# Output of a DFT surrogate for real and hypothetical materials

[ML-HSE06] Mg2H3F (Cmcm), (131) surface, from the bulk band edges: ionization energy = 6.52 eV
[ML-r²SCAN+rVV10] potassium sodium lutetium telluride (K₃NaLu₄Te₈) (P-42m), (103) surface plane, from the bulk band edges: ionization energy = 4.56 eV
[ML-HSE06] neodymium platinum oxide (Nd₂PtO₄) (I4/mmm), (001) surface plane, from the bulk band edges (remark: 4f levels left out): ionization energy = 5.99 eV
[ML-HSE06] Sr₂NiTeO₆ (P-1), (113) surface plane, from the bulk band edges: ionization energy = 6.97 eV
[ML-r²SCAN+rVV10] InSiSe3 (P-31m), (0001) surface, from the bulk band edges: ionization energy = 6.05 eV
[ML-HSE06] C₂H₉ClFeN₃O₃S (P-1), (011) surface plane, from the bulk band edges: ionization energy = 6.82 eV
[ML-r²SCAN+rVV10] Cd₂TeSe (R3m), (10-17) surface plane, from the bulk band edges: ionization energy = 5.57 eV
[ML-r2SCAN] orthorhombic perovskite GdRhO₃, (001) surface plane, from the bulk band edges: ionization energy = 4.87 eV